Properties predicted by machine learning for materials that may not exist (not calculations).

amorphous Lu53Sn47 oxide by ML-r²SCAN+rVV10 (remark: a learned potential made the glass) → density 8.01 g/cm³
In–Sn–Si–O glass (26 at.% In, 8.7 at.% Sn, 3 at.% Si and 62.3 at.% O) by ML-r²SCAN+rVV10 (remark: a learned potential made the glass) → density 6.48 g/cm³
amorphous P79Al21 by ML-r²SCAN (remark: a learned potential made the glass) → density 3.06 g/cm³
amorphous Al74Si18Co8 oxide by ML-r²SCAN+rVV10 (remark: a learned potential made the glass) → density 3.16 g/cm³
amorphous Co42Zr36Hf22 oxynitride with 50% N by ML-r²SCAN+rVV10 (remark: a learned potential made the glass) → density 6.88 g/cm³
AgSbS glass (atomic ratio Ag:Sb:S = 32:14:54) by ML-r²SCAN+rVV10 (remark: a learned potential made the glass) → density 5.21 g/cm³
Ta–La–Hf–O glass (21.4 at.% Ta, 7.8 at.% La, 1.9 at.% Hf and 68.9 at.% O) by ML-r²SCAN+rVV10 (remark: a learned potential made the glass) → density 7.53 g/cm³
Si–Y–Al–O–N glass (26.8 at.% Si, 7.7 at.% Y, 6.1 at.% Al, 29.7 at.% O and 29.7 at.% N) by ML-r²SCAN+rVV10 (remark: a learned potential made the glass) → density 3.41 g/cm³
Si–Al–Hf–Mg–O glass (19.5 at.% Si, 11.9 at.% Al, 2.5 at.% Hf, 2.2 at.% Mg and 64 at.% O) by ML-r²SCAN+rVV10 (remark: a learned potential made the glass) → density 3.02 g/cm³
In–Zn–Nb–Al–O glass (14 at.% In, 14 at.% Zn, 6.8 at.% Nb, 5.2 at.% Al and 59.9 at.% O) by ML-r²SCAN+rVV10 (remark: a learned potential made the glass) → density 5.70 g/cm³
Si–Ta–O glass (17.4 at.% Si, 13.7 at.% Ta and 68.9 at.% O) by ML-r²SCAN+rVV10 (remark: a learned potential made the glass) → density 4.60 g/cm³
amorphous Y55Cu45 oxynitride with 23% N by ML-r²SCAN+rVV10 (remark: a learned potential made the glass) → density 5.32 g/cm³
AsSbSeS glass (atomic ratio As:Sb:Se:S = 25:29:6:40) by ML-r²SCAN+rVV10 (remark: a learned potential made the glass) → density 4.28 g/cm³
amorphous Fe66P22W12 by ML-r²SCAN (remark: a learned potential made the glass) → density 8.90 g/cm³
Zn–Ca–O–N glass (50.2 at.% Zn, 5.6 at.% Ca, 21.2 at.% O and 23 at.% N) by ML-r²SCAN+rVV10 (remark: a learned potential made the glass) → density 5.09 g/cm³
amorphous Ba72Si18Al10 oxide by ML-r²SCAN+rVV10 (remark: a learned potential made the glass) → density 5.02 g/cm³
Hf–Te–Zn–O glass (15.4 at.% Hf, 14.4 at.% Te, 5.3 at.% Zn and 64.9 at.% O) by ML-r²SCAN+rVV10 (remark: a learned potential made the glass) → density 6.99 g/cm³
amorphous Fe61Si33W6 by ML-r²SCAN (remark: a learned potential made the glass) → density 7.48 g/cm³
amorphous Sb10Se83S7 by ML-r²SCAN+rVV10 (remark: a learned potential made the glass) → density 4.32 g/cm³
KTeSe glass (atomic ratio K:Te:Se = 29:22:49) by ML-r²SCAN+rVV10 (remark: a learned potential made the glass) → density 4.50 g/cm³
Al–Li–O glass (30.2 at.% Al, 16.3 at.% Li and 53.5 at.% O) by ML-r²SCAN+rVV10 (remark: a learned potential made the glass) → density 2.71 g/cm³
Al–Sr–O–N glass (38.4 at.% Al, 4.3 at.% Sr, 48.1 at.% O and 9.2 at.% N) by ML-r²SCAN+rVV10 (remark: a learned potential made the glass) → density 3.27 g/cm³
AlSiTeS glass (atomic ratio Al:Si:Te:S = 10:2:30:58) by ML-r²SCAN+rVV10 (remark: a learned potential made the glass) → density 3.57 g/cm³
Sn–Ga–P–Zn–O glass (16.9 at.% Sn, 13 at.% Ga, 4.2 at.% P, 1.1 at.% Zn and 64.9 at.% O) by ML-r²SCAN+rVV10 (remark: a learned potential made the glass) → density 5.59 g/cm³